{"compound": "Mn3Se4", "space_group": "R-3m", "method": "ML-optB86b-vdW", "electronic DOS g(EF) [per eV per atom]": 0.414}